Estimates, from a fitted model

For each compound: ML-estimated mean atomic volume [Å³]; ML-estimated highest optical phonon frequency [cm⁻¹]; ML-estimated formation enthalpy [eV/atom]
YbTl2 = 27.6 120 -0.38
C9F7O7 = 12.85 2047 -0.90
BaCu3Ti4O12 = 10.62 743 -2.61
CuH$_2$N$_2$O$_3$ = 10.50 3150 -0.33
Mg$_4$Al$_2$N = 17.05 470 -0.34
NaH$_{30}$C$_6$IBr$_6$N$_{12}$ = 12.38 3257 -0.27
Sr$_{10}$Ga$_2$Te$_3$SO$_{21}$ = 15.64 880 -2.59
PrSCl = 23.9 295 -2.56
RbCePd$_2$ = 28.1 185 -0.51
monoclinic Rb$_3$AlSe$_3$ (P2$_1$/c) = 34.6 351 -1.41
Al$_2$Au$_6$Dy$_3$ = 19.67 251 -0.79
BaFe$_2$(PS$_4$)$_2$ = 22.0 592 -0.87
V$_2$TeI$_8$ = 37.6 296 -0.40
Rb$_3$Br$_9$Au$_2$ = 34.1 247 -1.00
La$_2$Cu$_5$H$_7$C$_4$O$_{14}$ = 11.26 2792 -1.43
MnC3S2NOF6 = 15.55 1722 -1.36
B2Ir2ReSi3 = 11.87 670 -0.42
Au$_4$COF$_6$ = 15.28 1201 -0.93
orthorhombic K$_5$Sr$_3$N (Pnma) = 53.0 257 -0.19
MnSb$_4$S$_7$ = 23.3 334 -0.41
Na$_3$H$_2$ReO$_6$ = 12.45 1953 -1.69
CrH$_6$CPO$_5$F = 9.63 3082 -1.39
Zn$_2$HN = 12.33 1921 -0.12
CuH4C5N2O5 = 10.71 3293 -0.51